Formula & Space group & Case & Method & Remark & Result \\
\hline
Al4 Ru1 & R$\bar{3}$m, rhombohedral & - & ML-r²SCAN & - & stiffness coefficient c$_{44}$ 66.4 GPa \\
Au7 Ba4 Co1 Cu2 Sn2 Sr1 & I$\bar{4}$m2, tetragonal & - & ML-r²SCAN & - & α$_s$ (opaque sample) 45.7 % \\
Ir2 Mo1 O7 & I4$_1$/a, tetragonal & - & ML-r²SCAN+rVV10 & - & atomic volume 11.8 A^3/atom \\
Zr4Rh3Ru & P4/mmm & - & ML-r²SCAN & - & ratio of absorption cross-section to particle volume for a small sphere suspended in water at wavelengths of 400 to 700 nm 15.6 μm²/μm³ \\
Ba1 Pt1 Si1 & P2$_1$/c, monoclinic & - & ML-r²SCAN & - & imaginary part of the dielectric constant due to interband transitions at 2 eV 12.7 \\
Au2 Ba1 Mg1 Sr1 & Immm, orthorhombic & - & ML-r²SCAN & - & reflectance at a wavelength of 450 nm 56.5 % \\
SrGa2(NH2)8 & Pc & - & ML-HSE & - & predicted energy gap including spin-orbit interaction 4.44 eV \\
Ge3 K1 Sn2 & P2$_1$/m, monoclinic & - & ML-r²SCAN & - & imaginary part of the dielectric constant due to interband transitions at 5 eV 7.59 \\
C$_{22}$H$_{12}$F$_8$P$_6$MgO$_2$ & P$\bar{1}$, triclinic & - & ML-r²SCAN+rVV10 & - & energy offset between the first and second valence bands 0.039 eV \\
Ag2HgSnS4 & I-42m & S vacancy, in the growth that favours it most & ML-r²SCAN+rVV10 with HSE06 band edges & further charges may be stable & formation energy in the +2 charge state with the Fermi level at the valence band maximum 0.85 eV \\
PdZnAl4As4 & I-4 & - & ML-r²SCAN & - & Young's modulus 83 GPa \\
Sb$_2$Te$_2$Se(0001)/Ge$_2$As$_2$Te$_5$(0001) & - & - & ML-r²SCAN+rVV10 & - & closest atomic contact across the interface 3.78 Å \\
Bi1 La1 S3 & Pna2$_1$, orthorhombic & - & ML-r²SCAN & - & E$_b$ (electron polaron) 48 meV \\
Ba1 F6 Hg2 & P2/m, monoclinic & - & ML-r²SCAN shifted to the HSE06 gap & - & photon energy hν at the 10 per micron onset of direct absorption 5.64 eV \\
Cu3 Ni8 Sr9 V4 & C222$_1$, orthorhombic & - & ML-r²SCAN & - & real part of the dielectric constant at a wavelength of 633 nm -1.2 \\
Ni6B2Sn & P-62m & - & ML-r²SCAN & - & imaginary part of the dielectric constant due to interband transitions at 1 eV 33.3 \\